Estimated by a model fitted to DFT

Q: What does estimated r2SCAN+rVV10 give for a film of cubic RbGeI₃ (100) on cubic SrS (100)?
A: The ideal work of separation (W_sep) is 0.33 J m-2.

Task: estimate the estimated r2SCAN+rVV10 result for a film of L12 VIr₃ (100) on kesterite Cu₂ZnSnS₄ (001) (remark: this method failed a lab check: work of separation).
Answer: ideal work of separation (W_sep) 2.71 J m-2

Task: estimate the estimated r2SCAN+rVV10 result for a film of bcc Nb (110) on hexagonal Ni₃N (0001).
Answer: ideal work of separation (W_sep) 5.68 J m-2

Task: estimate the estimated r2SCAN+rVV10 result for a film of orthorhombic CaSO₄ (001) on hexagonal AlN (101̄0).
Answer: ideal work of separation (W_sep) 0.78 J m-2

Q: What does estimated r2SCAN+rVV10 give for a film of tetragonal CdZnTe₂ (112) [zincblende (110)] on trigonal MgI₂ (0001)?
A: The ideal work of separation (W_sep) is 0.15 J m-2.

Q: What does estimated r2SCAN+rVV10 give for a film of cubic Ir (111) on trigonal GaPO₄ (101̄0) (remark: this method failed a lab check: work of separation)?
A: The ideal work of separation (W_sep) is 0.83 J m-2.

Task: estimate the estimated r2SCAN+rVV10 result for a film of monoclinic Sr₂B₂O₅ (001) on tetragonal InGaSb₂ (100) [zincblende (110)].
Answer: ideal work of separation (W_sep) 0.46 J m-2

Task: estimate the estimated r2SCAN+rVV10 result for a film of cubic Ta₃Al₂C (110) on trigonal NiTe₂ (0001).
Answer: ideal work of separation (W_sep) 2.06 J m-2

Task: estimate the estimated r2SCAN+rVV10 result for a film of rhombohedral AgScO₂ (0001) on orthorhombic BaH₂ (001).
Answer: ideal work of separation (W_sep) 2.34 J m-2

Q: What does estimated r2SCAN+rVV10 give for a film of MoSi2-type TaNi₂ (110) on bcc Mo (110)?
A: The ideal work of separation (W_sep) is 5.11 J m-2.

Task: estimate the estimated r2SCAN+rVV10 result for P4/mbm YB4(001) on I4/mmm In(001).
Answer: ideal work of separation (W_sep) 1.97 J m-2

Task: estimate the estimated r2SCAN+rVV10 result for a film of orthorhombic BaSi₂O₅ (100) on cubic BaF₂ (111).
Answer: ideal work of separation (W_sep) 0.35 J m-2

Task: estimate the estimated r2SCAN+rVV10 result for a film of tetragonal CuAu (001) on rhombohedral RbDyS₂ (101̄1) (remark: this method failed a lab check: work of separation).
Answer: ideal work of separation (W_sep) 1.17 J m-2

Q: What does estimated r2SCAN+rVV10 give for Fm-3m Rh(110) on I4mm BaSrTi2O6(100) [perovskite (110)] (remark: this method failed a lab check: work of separation)?
A: The ideal work of separation (W_sep) is 1.71 J m-2.

Task: estimate the estimated r2SCAN+rVV10 result for a film of tetragonal TiAl (101) on rhombohedral NaInSe₂ (112̄0) (remark: this method failed a lab check: work of separation).
Answer: ideal work of separation (W_sep) 1.8 J m-2

Task: estimate the estimated r2SCAN+rVV10 result for a film of orthorhombic SrSn (111) on B1 NaI (100) (remark: this method failed a lab check: work of separation).
Answer: ideal work of separation (W_sep) 0.3 J m-2

Task: estimate the estimated r2SCAN+rVV10 result for a film of cubic PbTiO₃ (110) on rhombohedral KYS₂ (101̄4).
Answer: ideal work of separation (W_sep) 1.06 J m-2

Task: estimate the estimated r2SCAN+rVV10 result for Im-3m Li(100) on Fd-3m Lu2Sn2O7(110) (remark: this method failed a lab check: work of separation).
Answer: ideal work of separation (W_sep) 2.29 J m-2

Task: estimate the estimated r2SCAN+rVV10 result for a film of rhombohedral Ni₃Se₂ (112̄0) on cubic SrHg (100).
Answer: ideal work of separation (W_sep) 2.27 J m-2

Q: What does estimated r2SCAN+rVV10 give for Immm V3B4(001) on 6H SiC(10-10) (remark: this method failed a lab check: work of separation)?
A: The ideal work of separation (W_sep) is 5.01 J m-2.

Task: estimate the estimated r2SCAN+rVV10 result for Pm-3n W(110) on P21/m TaS3(10-1).
Answer: ideal work of separation (W_sep) 2.83 J m-2

Task: estimate the estimated r2SCAN+rVV10 result for P4/nmm Ba2OTe(001) on Pa-3 MgTe2(100).
Answer: ideal work of separation (W_sep) 0.37 J m-2

Task: estimate the estimated r2SCAN+rVV10 result for a film of NaCl-type HoS (100) on hexagonal NdGa₂ (101̄2).
Answer: ideal work of separation (W_sep) 1.39 J m-2

Q: What does estimated r2SCAN+rVV10 give for a film of tetragonal Ti₄O₅ (001) on tetragonal HgCdTe₂ (001) [zincblende (100)] (remark: this method failed a lab check: work of separation)?
A: The ideal work of separation (W_sep) is 0.91 J m-2.